a-Al0.5Ba0.21Si0.16Mg0.13O1.1N0.21 | ML-r2SCAN+rVV10 (remark: a learned potential made the glass) | Young's modulus (Y) 94 GPa